Calculated results with some random noise added

Calculations on O on N's site next to interstitial H in wurtzite GaN in P63mc with approximate HSE06 hybrid DFT yield a binding energy (positive if they attract) (O_N(+1) + H_i(-1) → O_N–H_i(0)) of 1.03 eV. Calculations on nitrogen on the oxygen site neighboring gallium on the silicon site in α-quartz SiO<sub>2</sub> in P3<sub>2</sub>21, #154 with approximate HSE06 hybrid DFT yield a transition level above valence band (0/-1) of 3.2 eV. Calculations on tungsten on the hafnium site neighboring barium on the hafnium site in monoclinic HfO<sub>2</sub> with approximate HSE06 hybrid DFT (remark: the host may rearrange around Ba_Hf(0)) yield a binding energy (positive if they attract) (between neutral defects) of 4.88 eV. Calculations on carbon on the nitrogen site neighboring carbon on the boron site in h-BN with approximate HSE06 hybrid DFT yield a transition level above valence band (0/-1) of 5.28 eV. Calculations on Ni migration by the interstitial mechanism in Ge in Fd-3m (diamond-cubic, charge 0) with approximate r2SCAN meta-GGA yield a migration barrier (in all three dimensions) of 0.41 eV. Calculations on gold hopping between interstitial positions in monoclinic ZrO<sub>2</sub> (+3 charge state) with approximate r2SCAN meta-GGA yield a migration barrier (within the (1 0 0) plane) of 3.53 eV. Calculations on a nitrogen vacancy neighboring gallium on the aluminum site in w-AlN with approximate HSE06 hybrid DFT yield a binding energy (positive if they attract) (Fermi level at the valence band's top) of 0.12 eV. With approximate HSE06 hybrid DFT, we obtain for N on O's site next to Si on Ge's site in α-quartz GeO2 in P3121 a binding energy (positive if they attract) (N_O(+1) + Si_Ge(0) → N_O–Si_Ge(+1)) of 0.26 eV. With approximate HSE06 hybrid DFT, we obtain for nitrogen on the oxygen site neighboring nitrogen on the oxygen site in zircon-type ZrSiO<sub>4</sub> (remark: N_O–N_O(+4) may not be converged; the host may rearrange around N_O–N_O(+3); the host may rearrange around N_O–N_O(+4)) a transition level above valence band (+4/+3) of 0.82 eV. With approximate r2SCAN meta-GGA, we obtain for Mg migration by the interstitial mechanism in Sc2O3 in Ia-3 (bixbyite, charge +2) (remark: 1 of the search's elastic bands or relaxations gave no result, which could hide a lower path) a migration barrier (in all three dimensions) of 1.77 eV. With approximate HSE06 hybrid DFT, we obtain for a native oxygen interstitial neighboring a hydrogen interstitial defect in monoclinic Ga<sub>2</sub>O<sub>3</sub> a binding energy (positive if they attract) (H_i(+1) + O_i(+1) → H_i–O_i(+2)) of -0.15 eV. With approximate HSE06 hybrid DFT, we obtain for tungsten on the hafnium site neighboring aluminum on the hafnium site in ordered Hf<sub>0.5</sub>Zr<sub>0.5</sub>O<sub>2</sub> in Pc, #7 (alloy in an ordered configuration) a transition level above valence band (0/-1) of 3.78 eV. Calculations on Ge on Si's site next to a vacancy of Si in 4H-SiC in P63mc with approximate HSE06 hybrid DFT (remark: Ge_Si–v_Si can rearrange into a lower defect; v_Si can rearrange into a lower defect) yield a binding energy (positive if they attract) (Ge_Si(0) + v_Si(-2) → Ge_Si–v_Si(-2)) of -0.03 eV. Calculations on calcium on the aluminum site neighboring carbon on the oxygen site in alpha-Al<sub>2</sub>O<sub>3</sub> in R-3c, #167 with approximate HSE06 hybrid DFT (remark: C_O–Ca_Al(-3) has rearranged away from the named sites) yield a transition level above valence band (-2/-3) of 4.87 eV. With approximate HSE06 hybrid DFT, we obtain for a boron vacancy neighboring beryllium on the boron site in cubic BAs in F-43m, #216 a transition level above valence band (0/-1) of 0.12 eV. With approximate HSE06 hybrid DFT, we obtain for N migration by the vacancy mechanism in WSe2 in P63/mmc (bulk 2H, on Se's site, paired with a vacancy of Se, charge +1) a migration barrier (within the (0 0 1) plane) of 3.59 eV.